Surrogate-model predictions

Formula  Functional  Remark  Work of separation [J/m²]
α2-Ti3Al (10-10) grown on orthorhombic Ag3Sn (021)  ML-predicted r²SCAN+rVV10  -  3
cubic Laves phase YPt2 (110) grown on tetragonal BaSrTi2O6 (100) [perovskite (110)]  ML-predicted r²SCAN+rVV10  this method failed a lab check: work of separation  1.9
Mg (0001)–monoclinic tungsten trioxide-structured WO3 (001) interface  ML-predicted r²SCAN+rVV10  this method failed a lab check: a work of adhesion's change between two substrates  1.9
orthorhombic Ag2GeS3 (110) grown on orthorhombic SnS (100)  ML-predicted r²SCAN+rVV10  -  0.3
bcc Cr (110) grown on hexagonal Hf2S (0001)  ML-predicted r²SCAN+rVV10  -  3.4
P63/mmc Ta2GaC(0001) on I4/mmm TiAl3(112)  ML-predicted r²SCAN+rVV10  -  4.2
hexagonal Ti (0001) grown on chalcopyrite CuInTe2 (110)  ML-predicted r²SCAN+rVV10  this method failed a lab check: work of separation  2.3
rock-salt MgO (100) grown on tetragonal PrOI (001)  ML-predicted r²SCAN+rVV10  -  0.2
P4/nmm LaSF(001) on P4/nmm NdSF(001)  ML-predicted r²SCAN+rVV10  -  1.3
cubic ZnSe (100) grown on cubic KMgF3 (110)  ML-predicted r²SCAN+rVV10  -  0.5
D03 Fe3Si (100) grown on tetragonal ZnGeAs2 (100)  ML-predicted r²SCAN+rVV10  this method failed a lab check: work of separation  2.8
orthorhombic Pd3S (001) grown on trigonal CaZn2P2 (0001)  ML-predicted r²SCAN+rVV10  this method failed a lab check: work of separation  2
Fm-3m Ca(111) on Fm-3m Fe3Al(100)  ML-predicted r²SCAN+rVV10  -  2
wurtzite-stannite Cu2ZnSiS4 (010) grown on hexagonal GaN (10-10)  ML-predicted r²SCAN+rVV10  -  0.7
orthorhombic ScSi (001) grown on cubic HoTl (110)  ML-predicted r²SCAN+rVV10  -  2
cubic SrHg (111) grown on bcc Li (110)  ML-predicted r²SCAN+rVV10  -  1.1